Predictions of a model fitted to DFT (not simulated directly).

Q: What does ML-DFT (r2SCAN) give for CaBaAl4 in Immm?
A: The interband part of Im ε(ω) at a photon energy of 3 eV is 14.3.